Machine-learning estimates, not calculations

BAs (F-43m), Cr(i) [+3], zinc-blende | ML-estimated r2SCAN | rate-limiting migration barrier: 2.13 eV
Ge (Fd-3m), +3 state of Ga in interstitial configuration, diamond-cubic | estimated r2SCAN | kinetic barrier to long-range diffusion: 0.75 eV
TiO2, I_int in charge state +3, rutile | estimated HSE06 | diffusion barrier: 1.37 eV
TaC (Fm-3m), vacancy-mediated Sn diffusion, rock-salt, on Ta's site, paired with a vacancy of Ta | ML-predicted r2SCAN | energy barrier for diffusion (excluding formation): 4.74 eV
zinc-blende GaAs, mobile interstitial Re carrying total charge +1 | estimated HSE06 | rate-limiting migration barrier: 1.26 eV
SiGe, Al_int in charge state -1, ordered zinc-blende | ML-predicted r2SCAN | diffusion barrier: 1.08 eV
Si3N4 (P63/m), S migration by the vacancy mechanism, β-phase, on N's site, paired with a vacancy of N, charge 0 | ML-r2SCAN | migration enthalpy: 5.19 eV
TaN, Si_N bound to a nearest-neighbour N vacancy, WC-type | estimated r2SCAN | activation energy for migration: 4.99 eV
Cu2O (Pn-3m), +1 state of Ta(i), cuprite | surrogate r2SCAN | energy barrier for diffusion (excluding formation): 0.84 eV
garnet Y3Al5O12, Ge_int^+4 | ML-HSE06 | migration barrier: 1.44 eV
CaF2, Br_F + V_F complex [-1], fluorite-type | estimated r2SCAN | migration enthalpy: 2.79 eV
HfO2 (P21/c), 0 state of Ru interstitial, monoclinic | ML-r2SCAN | kinetic barrier to long-range diffusion: 2.63 eV
SiC (P63mc), Lu migration by the interstitial mechanism, 4H, charge +3 | estimated r2SCAN | migration energy: 2.4 eV
NiSi, Sb on Ni moving with a neighbouring V_Ni, orthorhombic | ML-estimated r2SCAN | long-range migration barrier: 2.45 eV
ZnTe, interstitial Co atoms in the +3 charge state, zinc-blende | ML-predicted r2SCAN | rate-limiting migration barrier: 0.84 eV
SnO2 (P42/mnm), yttrium migration by the interstitial mechanism, rutile, charge +3 | estimated HSE06 | migration enthalpy: 0.7 eV